Estimated by a model fitted to DFT

P63/mmc Dy(10-10) on Pm-3m PrHg(111) by ML-r2SCAN+rVV10 -> W_sep 2.18 J m⁻²